Surrogate-model predictions

According to surrogate r2SCAN+rVV10, P6$_{3}$/mmc K$_{3}$Bi(0001)/Pnnm InS(010) has a work of separation of 0.68 J/m².
At the surrogate r2SCAN+rVV10 level, I4$_{1}$/amd BaCu$_{2}$O$_{2}$(100)/P2/c YTaO$_{4}$(001) shows a work of separation of 1.14 J/m².
According to surrogate r2SCAN+rVV10, Fm-3m NbN(100) on I4/mmm Ca4P2O(001) (remark: this method failed a lab check: work of separation) has a work of separation of 1.05 J/m².
At the surrogate r2SCAN+rVV10 level, Pnma Ni3B(001) on P-62m Pd2Si(10-10) shows a work of separation of 3.84 J/m².
According to surrogate r2SCAN+rVV10, Pm$\bar{3}$m PrHg(100)/Pm$\bar{3}$m FeNi$_{3}$(100) has a work of separation of 3.65 J/m².
At the surrogate r2SCAN+rVV10 level, Pnma LaYO$_{3}$(110)/R$\bar{3}$m B$_{6}$P(0001) shows a work of separation of 2.75 J/m².
At the surrogate r2SCAN+rVV10 level, Fd-3m ScNi2(100) on Pca21 HfO2(100) (remark: this method failed a lab check: work of separation) shows a work of separation of 2.47 J/m².
According to surrogate r2SCAN+rVV10, C2/m TaAs2(20-1) on P63/mmc Os(10-11) has a work of separation of 3.74 J/m².
According to surrogate r2SCAN+rVV10, Pm$\bar{3}$m HfRu(111)/P$\bar{3}$m1 HfTe$_{2}$(0001) has a work of separation of 1.74 J/m².
According to surrogate r2SCAN+rVV10, I4/mcm Hf$_{2}$Si(101)/R$\bar{3}$m Ba$_{2}$NF(10$\bar{1}$4) (remark: this method failed a lab check: work of separation) has a work of separation of 1.58 J/m².
At the surrogate r2SCAN+rVV10 level, Fd$\bar{3}$m LiZn(110)/F$\bar{4}$3m InP(100) (remark: this method failed a lab check: work of separation) shows a work of separation of 1.86 J/m².
According to surrogate r2SCAN+rVV10, Fm$\bar{3}$m Au(100)/P2$_{1}$/c MoO$_{2}$(100) has a work of separation of 1.14 J/m².